compound & space group & theory & predicted band gap [eV] \\
\hline
C$_{7}$H$_{13}$N$_{3}$O$_{3}$ & Amm2 & ML-r2SCAN+rVV10 & 4.31 \\
Mg$_{3}$Ni$_{2}$Si$_{4}$ & C2/m & ML-DFT (r2SCAN) & 0.00 \\
Mg$_{3}$MnO$_{4}$ & C2/m & ML-DFT (r2SCAN) & 2.47 \\
ScCr2 & Pmm2 & ML-DFT (r2SCAN) & 0.00 \\
ZrTi$_{3}$Pd$_{4}$ & Im$\bar{3}$m & ML-DFT (PBEsol) & 0.00 \\
Zn$_{2}$InCu$_{2}$Ru & P$\bar{4}$3m & ML-DFT (r2SCAN) & 0.00 \\
LiRhBi$_{2}$ & Fm$\bar{3}$m & ML-DFT (r2SCAN) & 0.00 \\
Ti$_{5}$NiGe$_{3}$ & Amm2 & ML-DFT (r2SCAN) & 0.00 \\